Surrogate-model predictions

{"formula": "rutile SnO2", "case": "complex of substitutional In on the Sn sublattice and an extra, interstitial Na atom", "xc": "estimated HSE06", "complex binding energy for total charge 0 [eV]": 0.59}
{"formula": "wurtzite AlN", "sg": "P63mc", "case": "Cd_Al substitutional defect with a vacant Al site as its nearest neighbour", "xc": "ML-estimated HSE06", "neutral binding energy [eV]": 0.83}
{"formula": "cubic Y2O3", "sg": "Ia-3", "case": "As occupying one Y site adjacent to Se on the O sublattice", "xc": "ML-HSE06", "binding energy (attraction positive) for As_Y(+2) + Se_O(+2) → As_Y–Se_O(+4) [eV]": 0.49}
{"formula": "zinc-blende InP", "case": "Cl on P's site next to N on P's site", "xc": "surrogate HSE06", "charge-neutral pair binding energy [eV]": 0.27}
{"formula": "silicon", "case": "nearest-neighbour configuration of the S-on-Si substitution and one Cu atom in an interstitial position", "xc": "surrogate HSE06", "fixed-charge binding energy (q = +1) [eV]": 0.94}
{"formula": "baddeleyite-type HfO2", "case": "complex of a La_Hf substitution and a F atom at an interstitial site", "xc": "ML-estimated HSE06", "pair binding energy at total charge -2 [eV]": 0.43}
{"formula": "alpha-quartz SiO2", "case": "Na_Si-Zn_Si pair", "xc": "ML-estimated HSE06", "stabilization energy of the pair in Na_Si(-3) + Zn_Si(-2) → Na_Si–Zn_Si(-5) [eV]": -2.8}
{"formula": "α-Al2O3", "case": "fluorine substituting for oxygen paired with an extra, interstitial copper atom", "xc": "ML-HSE06", "binding energy (positive if they attract) (F_O(+1) + Cu_i(+3) → F_O–Cu_i(+4)) [eV]": -1.16}
{"formula": "β-Si3N4", "case": "As at a site normally held by N as a nearest neighbour of Ta on the Si sublattice", "xc": "surrogate HSE06", "energy gain upon As_N(0) + Ta_Si(-1) → As_N–Ta_Si(-1) [eV]": 1.01}
{"formula": "anatase TiO2", "sg": "I41/amd", "case": "complex of the Zr-on-Ti substitution and one N atom in an interstitial position at nearest-neighbour separation", "xc": "estimated HSE06", "complex binding energy, Zr_Ti(0) + N_i(0) → Zr_Ti–N_i(0) [eV]": 0.04}
{"formula": "tungstenite (WS2)", "sg": "P63/mmc", "case": "nearest-neighbour configuration of a single As atom replacing S and an extra F atom between lattice sites", "xc": "ML-HSE06", "Fermi-level-dependent binding energy at mid-gap [eV]": -0.43}
{"formula": "zinc-blende CdTe", "sg": "F-43m", "case": "P occupying one Te site next to Zr occupying one Cd site", "xc": "ML-estimated HSE06", "binding energy (Fermi level at the valence band's top) [eV]": 0.58}
{"formula": "litharge-type SnO", "case": "substitutional Ti on the Sn sublattice next to a Li_i interstitial", "xc": "ML-HSE06", "equilibrium binding energy at mid-gap [eV]": 0.04}
{"formula": "Si2N2O", "sg": "Cmc21", "case": "Sb_Si substitution beside an Al_Si substitution", "xc": "ML-estimated HSE06", "reaction energy gain for Al_Si(-1) + Sb_Si(-1) → Al_Si–Sb_Si(-2) [eV]": -0.44}
{"formula": "4H-SiC", "case": "1NN complex of the Sn_Si substitutional defect with one Si atom in place of a host C atom", "xc": "estimated HSE06", "binding energy (Fermi level at the conduction band's bottom) [eV]": -0.14}
{"formula": "β-Ga2O3", "case": "complex of Ge at a Ga site and substitutional Sr on the Ga sublattice", "xc": "ML-estimated HSE06", "binding energy (positive if they attract) (between neutral defects) [eV]": 3.79}